At the ML-r2SCAN level, Rh2SiZn in Fm-3m shows a reflectivity (450 nm) of 47 %.
At the ML-r2SCAN level, Ir5LaV4 in P4/mmm shows a reflectivity (450 nm) of 59 %.
According to ML-r2SCAN, Ni2PdZn3 in Cmmm has a reflectivity (450 nm) of 46 %.
According to ML-r2SCAN, Pt4RhSn5 in P4/mmm has a reflectivity (450 nm) of 52 %.
According to ML-r2SCAN, S2Sc4TeZr in P2/m has a reflectivity (450 nm) of 41 %.
According to ML-r2SCAN, AlIn2Ti9 in P4/mmm has a reflectivity (450 nm) of 52 %.
At the ML-r2SCAN level, La3AuIn3Ge2 in P-62m shows a reflectivity (450 nm) of 56 %.
According to ML-r2SCAN, Ca8CdLa2 in C2/m has a reflectivity (450 nm) of 58 %.
At the ML-r2SCAN level, GaCr2Ir in Pmmn shows a reflectivity (450 nm) of 53 %.
According to ML-r2SCAN, WNi4Si in P2/m has a reflectivity (450 nm) of 55 %.
According to ML-r2SCAN, GaPdPt6Sr2 in C2/m has a reflectivity (450 nm) of 56 %.
According to ML-r2SCAN, AlLa3Zn2 in P4/mmm has a reflectivity (450 nm) of 61 %.
According to ML-r2SCAN, AuBa2Ga4Pd3 in P-4m2 has a reflectivity (450 nm) of 55 %.
According to ML-r2SCAN, Al6Mg2Ru in P3m1 has a reflectivity (450 nm) of 64 %.
According to ML-r2SCAN, N2PtSc2 in P4/mbm has a reflectivity (450 nm) of 32 %.
According to ML-r2SCAN, NdAlP in P63/mmc has a reflectivity (450 nm) of 39 %.
According to ML-r2SCAN, CuLaSi3Y2 in Pm has a reflectivity (450 nm) of 43 %.
At the ML-r2SCAN level, AlAuPr in P-62m shows a reflectivity (450 nm) of 52 %.
According to ML-r2SCAN, CNb2Zn in R3m has a reflectivity (450 nm) of 48 %.
At the ML-r2SCAN level, Ge4LaPt5RhSr8 in P4/mmm shows a reflectivity (450 nm) of 40 %.
At the ML-r²SCAN+rVV10 level, GaNbO5Sb in P-4m2 shows a reflectivity (450 nm) of 14 %.
According to ML-r2SCAN, InIrZr2 in Immm has a reflectivity (450 nm) of 49 %.
According to ML-r2SCAN, Co2HfZn in Fm-3m has a reflectivity (450 nm) of 47 %.
According to ML-r2SCAN, B4Co14Sc3Ta3 in Pmm2 has a reflectivity (450 nm) of 54 %.